Crystal & Space group & Case & Functional & Electron affinity [eV] \\
\hline
monoclinic Ag2 Ga2 Se1 Te3 (110) surface & C2 & from the bulk band edges & ML-r²SCAN+rVV10 & 4.42 \\